formula	symmetry	system	method	remark	result
MgCd2BeTe4	I-4	(110) surface	ML-r2SCAN	-	surface energy σ 0.35 J/m2
trigonal Cu5Se4	P3m1, #156	-	ML-r²SCAN+rVV10	-	formation energy -0.16 eV atom⁻¹
NaLiCN2	P4/nmm	-	ML-r2SCAN	-	orientation-averaged linear expansion coefficient α(300 K) 26.8 ppm/°C
monoclinic YTlSi2Se6	P2_1/c, #14	-	ML-r²SCAN+rVV10	-	effective mass of a hole (m*h) 1.74 m0
orthorhombic Ra2BaO3 (103)	Immm, #71	from the bulk band edges	ML-r2SCAN	-	IP 3.03 eV
amorphous Hf36Ga29Sn20In15 oxide	-	-	ML-r²SCAN+rVV10	a learned potential made the glass	E_form -2.56 eV atom⁻¹
amorphous Ti0.54Y0.35Ni0.11 alloy	-	-	ML-r2SCAN	a learned potential made the glass	E_form 0.11 eV atom⁻¹
film of WC on Si (111), with Te segregation	-	-	ML-r2SCAN	-	specific interfacial energy 2.26 J/m2